{"compound": "a-Zr₀.₆₄La₀.₁₉Ti₀.₁Si₀.₀₇O₁.₉", "method": "ML-r2SCAN meta-GGA", "remark": "a learned potential made the glass", "total dielectric constant (electronic + ionic)": 23}